This document contains no calculations or measurements, only machine-learned estimates of what each named method would give. Some random noise has been added.

System: the Br-on-Ge substitution with the Sr-on-Ge substitution as its nearest neighbour in germanium; functional: ML-HSE06; neutral-pair binding energy (positive when the pair is more stable than its separate neutral parts): 3.4 eV.
ML-HSE06 pair binding strength (energy by which the neutral pair lies below its separate neutral constituents) for zinc-blende BAs with S on the As sublattice sitting right next to N on the As sublattice: 1.05 eV.
Result for the As-on-Si substitution at the junction of Hf5Ga3 (relaxed from COD 1523286) and SiGe(110) (remark: an idealized interface), ML-r2SCAN level, segregation energy (energy change on moving the dopant from inside the semiconductor to its most stable interface site): about -0.9 eV.
Modelling Li at an interstitial site as a nearest neighbour of one Pd atom in place of a host Si atom in SiGe (F-43m) with ML-HSE06, one finds that the binding energy (drop in energy from two distant neutral defects to one neutral pair) is 1.67 eV.
The table lists the ML-r2SCAN interface segregation energy (referenced to the dopant inside the semiconductor, negative if the best interface site attracts it) for a substitutional Sb atom at the plane of contact between AgZn (relaxed from COD 9008800) and Si(111) (remark: an idealized interface) as -1.2 eV.
Within the ML-HSE06 approximation, the stepwise interstitial binding energy for the vacancy-centred Si2V cluster in Ge (Fd-3m) with a single Cl interstitial attached (remark: all defects neutral) takes the value about 2.9 eV.
[ML-r2SCAN+rVV10] The relaxed interfacial work of separation for In(101) on orthorhombic perovskite-type LaGaO3(120) with an amount of S equivalent to 2/3 ML where the two meet (remark: this method failed a lab check: a work of adhesion's change between two substrates) is 0.9 J/m².
According to ML-r2SCAN, the impurity-modified work of separation for sinoite-type Si2N2O(110) covered first with 3.0 atoms of O per square nanometre and then with Sc(0001) (remark: not checked against measurements) equals about 2.39 J/m².
For substitutional Zn on the Ge site where Pt3Si (cementite type) meets Ge(111) (remark: an idealized interface), the bulk-to-interface segregation energy at the ML-r2SCAN level of theory is -1.0 eV.
Evaluating the neutral-pair binding energy (positive when the pair is more stable than its separate neutral parts) for the Bi_Ge substitutional defect in the first coordination shell of the Se-on-Ge substitution in germanium with ML-HSE06 gives about 0.8 eV.
For reference, the ML-r2SCAN+rVV10 separation energy per unit area (after relaxation, impurity kept on the side that minimizes the energy) for the Mo(110)-on-rock salt-type ZrC(110) interface carrying 9.6 O atoms per square nanometre (remark: this method has passed no lab check, and failed one on pairs that react) is about 3.05 J/m2.
Within ML-r2SCAN, the segregation energy for an interface between TiSi (FeB type) and Ge(110) containing a single H interstitial (remark: an idealized interface) comes to -1.4 eV.
Modelling an overlayer of Tl(0001) on MgF2(101) (rutile structure) with 1.4e15 atoms/cm² of Cl at the buried interface (remark: this method failed a lab check: a work of adhesion's change between two substrates) with ML-r2SCAN+rVV10, one finds that the relaxed work of separation is 0.36 J/m2.
In the case of Sb on a host lattice site located at the SiGe3(001)/amorphous Tm0.7Al0.3O0.91N0.39 boundary (remark: an idealized interface; a learned potential made the glass), the minimum segregation energy (interface minus semiconductor interior, at the most favourable site) from ML-r2SCAN is -1.52 eV.
For a vacant O site adjacent to substitutional Ba on the La site in LaAlO3 (R-3c) (remark: all defects neutral), we find the ML-HSE06 defect-defect binding energy to be 3.6 eV.
